Approximate values: calculated results with some random noise added.

The lowest energy found relative to the nearest-neighbour configuration for defects 4.77 Å apart in charge state -1 that approximate DFT (r2SCAN) assigns to N on S's site next to Se on S's site in 2H-MoS2 (P63/mmc) (remark: N_S–Se_S(-1) has its parts in two layers) is about -0.1 eV.
When the 2D heterostructure PtSe2/WTe2 is treated with approximate r²SCAN+rVV10 with HSE06 band edges, the conduction-band edge of the top layer above that of the bottom layer is about -0.16 eV.
Result for the interface of Ge on Si0.25Ge0.75(001) (remark: the alloy is an ordered stand-in), approximate DFT (r2SCAN) level, conduction-band edge of Ge above that of Si0.25Ge0.75: about 0.1 eV.
The impurity segregation energy (interface minus bulk GaSb) that approximate hybrid DFT (HSE06) assigns to Al replacing Ga at the interface between InAs and the GaSb(001) substrate (2D concentration of 1.33×10¹⁴ atoms per cm²) is about 0.0 eV.
